# Approximate values from a learned model for known or invented materials (not calculations)

## tetragonal PtMo$_2$ in P4$_2$/mnm, (201) face
ML-r2SCAN results
work function: 4.54 eV